# Surrogate-model predictions

ML-r²SCAN+rVV10 gives CuAu (101)/BN (0001) (layered boron nitride type) (remark: this method failed a lab check) a work of separation of 0.45 J/m².